These calculated values have been blurred a little, so none is exact

Calculations on Sc(Zn) diffusing via V(Zn) in the -1 charge state in ZnO (wurtzite) with approximate r2SCAN yield a migration barrier (within the (0 0 1) plane) of 1.23 eV.
With approximate HSE06, we obtain for the V_Si-H_i complex in zinc-blende SiGe (F-43m) (an ordered alloy) a binding energy at E_F = the conduction band's bottom of 1.56 eV.
Calculations on a single Sc vacancy in the first coordination shell of Si at a site normally held by Sc in bixbyite Sc2O3 with approximate HSE06 (remark: the host may rearrange around Si_Sc–v_Sc(+3); the host may rearrange around Si_Sc–v_Sc(+2)) yield a transition level above valence band (+3/+2) of 0.48 eV.
Calculations on In at a Sn site beside In replacing a Sn atom in rutile SnO2 with approximate HSE06 yield a +1/0 transition level relative to the CBM (downward) of 2.81 eV.
Calculations on the nearest-neighbour pair of a single C atom replacing Al and the Cl_O substitutional defect in α-Al2O3 with approximate HSE06 (remark: C_Al–Cl_O(-4) can rearrange into a lower defect; C_Al–Cl_O(-4) has rearranged away from the named sites; C_Al–Cl_O(-4) may not be converged; C_Al–Cl_O can rearrange into a lower defect; the host may rearrange around C_Al(-3); the host may rearrange around Cl_O(-1)) yield a binding energy evaluated at the conduction band's bottom of 5.55 eV.
Calculations on Sc substituting for Al in the first coordination shell of a vacancy on the Al sublattice in wurtzite AlN with approximate HSE06 (remark: Sc_Al–v_Al can rearrange into a lower defect) yield a location of ε(-1/-2) above the valence band edge of 2.58 eV.
Calculations on one C atom in place of a host B atom with one C atom in place of a host B atom as its nearest neighbour in cubic BN with approximate HSE06 yield a position of the +2/+1 level above the VBM of 4.18 eV.
With approximate HSE06, we obtain for O on the C sublattice adjacent to the N_i defect in 4H-SiC (P63mc) (remark: O_C–N_i(0) can rearrange into a lower defect; O_C–N_i can rearrange into a lower defect; N_i can rearrange into a lower defect) a E_B (neutral) of 2.91 eV.
With approximate r2SCAN, we obtain for vacancy-mediated Y_Ti (V_Ti partner) with charge -5 in TiO2 (rutile) (remark: The guest and the vacancy have formal charges of one sign, so they may repel, and be kept together only by the definition) a kinetic barrier to long-range diffusion (along [0 0 1]) of 2.34 eV.
Calculations on zinc at a silicon site paired with a Li_i interstitial in Si-I with approximate HSE06 yield a binding energy (positive if they attract) (Zn_Si(-1) + Li_i(+1) → Zn_Si–Li_i(0)) of 0.52 eV.
With approximate HSE06, we obtain for Mg replacing a C atom paired with P substituting for C in C (Fd-3m) an energy gain upon Mg_C(0) + P_C(+1) → Mg_C–P_C(+1) of 1.56 eV.
With approximate HSE06, we obtain for Nb on Ti's site next to a vacancy of O in tetragonal SrTiO3 (remark: sensitive to the host's soft mode; the perfect host can distort, which the reference lacks) a complex binding energy with E_F at the conduction band's bottom of -0.92 eV.
With approximate HSE06, we obtain for P on interstitial sites with charge -1 in Y2O3 (Ia-3) (bixbyite) a rate-limiting migration barrier (in all three dimensions) of 1.09 eV.
Calculations on O on F's site next to a vacancy of F in CaF2 (Fm-3m) with approximate HSE06 yield a binding energy of the pair in charge state +1 of -0.03 eV.
Calculations on Fe on Ga's site next to a vacancy of N in wurtzite GaN with approximate HSE06 yield a 0/-1 thermodynamic level (from VBM) of 2.62 eV.
Calculations on vanadium migration by the interstitial mechanism in ZrO2 (P21/c) (monoclinic, charge +2, unpaired electrons: 3) with approximate hybrid DFT (HSE06) yield a migration barrier (along [1 0 1]) of 2.19 eV.
Calculations on P on Ge's site next to P on Ge's site in quartz-type GeO2 with approximate HSE06 (remark: the host may rearrange around P_Ge–P_Ge(0)) yield a binding energy with pair and constituents neutral of 0.96 eV.
With approximate HSE06, we obtain for interstitially diffusing Cu, q = 0 in wurtzite BeO (unpaired electrons: 1) a migration enthalpy (within the (0 0 1) plane) of 0.52 eV.
With approximate HSE06, we obtain for the P_Ge-P_Ge complex in germanium a transition level above valence band (+1/0) of 0.73 eV.
With approximate r2SCAN, we obtain for the interstitial Ge atom in the 0 charge state in GaAs (zinc-blende) a migration barrier (in all three dimensions) of 0.98 eV.
Calculations on the interstitial H atom in TaN (P-6m2) (WC-type) with approximate r2SCAN yield a migration energy (along [0 0 1]) of 1.94 eV.
Calculations on C on N's site next to Mg on Si's site in beta-Si3N4 (P63/m) with approximate HSE06 (remark: C_N–Mg_Si can rearrange into a lower defect) yield a 0/-1 level relative to the VBM of 2.06 eV.
Calculations on the 1NN complex of the Mg_In substitutional defect with one N atom in place of a host O atom in bixbyite In2O3 (Ia-3) with approximate HSE06 (remark: the host may rearrange around Mg_In–N_O(+4)) yield a ε(+4/+2) above the valence band maximum of 1 eV.
With approximate HSE06, we obtain for a Si atom occupying a Hf site beside La replacing a Hf atom in monoclinic HfO2 (P21/c) a binding energy for La_Hf(-1) + Si_Hf(0) → La_Hf–Si_Hf(-1) of 0.92 eV.